Rough figures, taken from calculations and perturbed at random.

Property: pair binding energy (neutral pair from neutral constituents, energy released on pairing); system: a tungsten–hydrogen defect pair (W<sub>In</sub>–H<sub>i</sub>) in monoclinic IGZO (No. 10, ordered alloy phase); approximate HSE06 hybrid DFT value: about -0.1 eV.
The approximate HSE06 hybrid DFT value of the pair binding energy (neutral pair from neutral constituents, energy released on pairing) for Sn on In's site next to a vacancy of Zn in InGaZnO4 (P2/m, an ordered alloy) (remark: Sn_In–v_Zn can rearrange into a lower defect; the host may rearrange around v_Zn(0)) is 2.40 eV.
For a bismuth–gallium defect pair (Bi<sub>Ge</sub>–Ga<sub>Ge</sub>) in α-germanium, the pair binding energy (neutral pair from neutral constituents, energy released on pairing) expected from approximate HSE06 hybrid DFT is 1.17 eV.
Property: pair binding energy (neutral pair from neutral constituents, energy released on pairing); system: C on Si's site next to N on C's site in 3C-SiC (F-43m); approximate HSE06 hybrid DFT value: about 0.74 eV.
The approximate HSE06 hybrid DFT data give the pair binding energy (neutral pair from neutral constituents, energy released on pairing) for F on O's site next to Zn on Ga's site in beta-Ga2O3 (C2/m) as about 3.46 eV.
The approximate HSE06 hybrid DFT pair binding energy (neutral pair from neutral constituents, energy released on pairing) for Al on Ga's site next to Sn on In's site in InGaZnO4 (P2/m, an ordered alloy) is 0.01 eV.
Using approximate HSE06 hybrid DFT, we find that the pair binding energy (neutral pair from neutral constituents, energy released on pairing) for Au on Si's site next to P on Si's site in diamond cubic Si (Fd-3m) is 1.1 eV.
For N on O's site next to Zn on Sn's site in rutile SnO2 (P42/mnm), the approximate HSE06 hybrid DFT pair binding energy (neutral pair from neutral constituents, energy released on pairing) is about 1.99 eV.
